Task: estimate the ML-r2SCAN+rVV10 with HSE06 band edges result for VS₂/1L GaS (remark: this method failed a lab check).
Answer: Schottky barrier to the conduction band 2.0 eV

Q: What does ML-r2SCAN+rVV10 with HSE06 band edges give for RhTe₂/1L WSe₂ (remark: this method failed a lab check)?
A: The Schottky barrier to the conduction band is 1.3 eV.

Task: estimate the ML-r2SCAN+rVV10 with HSE06 band edges result for monolayer MoSi2N4 on Fe(100) (remark: this method failed a lab check).
Answer: Schottky barrier to the conduction band -0.1 eV

Task: estimate the ML-r2SCAN+rVV10 with HSE06 band edges result for CuZn(110)/1L PtTe₂ (remark: this method failed a lab check).
Answer: Schottky barrier to the conduction band 0.8 eV

Q: What does ML-r2SCAN+rVV10 with HSE06 band edges give for NbN(100)/1L SnSe (remark: this method failed a lab check)?
A: The Schottky barrier to the conduction band is 0.3 eV.

Q: What does ML-r2SCAN+rVV10 with HSE06 band edges give for Ir(100)/1L h-BN (remark: this method failed a lab check)?
A: The Schottky barrier to the conduction band is 3.8 eV.

Task: estimate the ML-r2SCAN+rVV10 with HSE06 band edges result for CoSi₂(111)/1L WSSe (S side down) (remark: this method failed a lab check).
Answer: Schottky barrier to the conduction band 1.1 eV

Q: What does ML-r2SCAN+rVV10 with HSE06 band edges give for Co(0001)/1L WSSe (Se side down) (remark: this method failed a lab check)?
A: The Schottky barrier to the conduction band is 0.9 eV.